Estimates, from a fitted model

ML-estimated volume per atom [Å³]
CdAl₂Si₃O₁₀: 12.39
P63 Ho8H15C3BrO25: 10.64
SrH₄IrO₂Cl₆: 17.98
I4/m Fe₂I₅S₄Sr₄: 30.1
KCu7Ir2W: 14.71
TiY₄Ge₂O₉F₆: 12.74
Cmmm Ba4AlMoS8: 26.7
MgRb₂GeO₄: 16.85
FePb₂Ti: 19.59
Br₂HY: 22.8
Cr₃.₆Ga₀.₄Bi₂O₁₅: 14.58
Ga₂Na₃Si₄O₁₃: 10.76
YbSb₅Au: 26.8
C₅H₅Cl₀.₂₅Br₀.₇₅N: 11.55
P2₁/c BiSnSbS₄: 24.7
Ce₂Ge₂Zn: 23.9
La4LiClO8: 15.14
Sc₂Sr₃Si₃S₁₂: 22.7
Ag₈Ba₁₉N₇: 33.5
Cu₀.₄Ag₀.₆I: 31.3
C2/m Br6C2H12N6Si: 15.12
TiBe₂Nd₂O₇: 11.51
P2₁/c C₃Cs₂F₄H₈O₂W: 13.47
MoPt2O6: 11.20
Zn0.91Cd0.09O: 12.37
Tl₂AsCuSe₄: 26.2
Br₂O₃N₆: 17.89
Sb₃Au₅: 20.9
ZrInNaS₃: 23.3
ErHg₁.₇Na₀.₃: 23.6
AlIr₅Mg₂O₂: 12.68
Zn₂Mn₃Sb₂O₂: 16.67